Properties predicted by machine learning for real and hypothetical materials (not calculations).

We ran ML-r2SCAN meta-GGA on Al8 Ga3 La3 [Immm] and found that its real part of the dielectric function at 633 nm is -8.9. When Ca6La3Cu3Ni6Bi13 [P-4m2] is calculated with ML-r2SCAN+rVV10, the real part of the dielectric function at 633 nm is 3.8. When P3PtGa2 [P-6m2] is calculated with ML-r2SCAN meta-GGA, the real part of the dielectric function at 633 nm is 9.7. When Sr2Ag2Au4Al [I4/mmm] is calculated with ML-r2SCAN meta-GGA, the real part of the dielectric function at 633 nm is -11.0. We ran ML-r2SCAN meta-GGA on Ba2Ni4Ir3Rh3 [P2/m] and found that its real part of the dielectric function at 633 nm is -10.7. We ran ML-r2SCAN meta-GGA on Ag3 Al5 Ga1 [P3m1] and found that its real part of the dielectric function at 633 nm is -31.7. We ran ML-r2SCAN meta-GGA on Ga2 In1 Ir1 [Cmcm] and found that its real part of the dielectric function at 633 nm is 3.7. When Co3 Si2 Sr1 [P63/mmc] is calculated with ML-r2SCAN meta-GGA, the real part of the dielectric function at 633 nm is -2.9.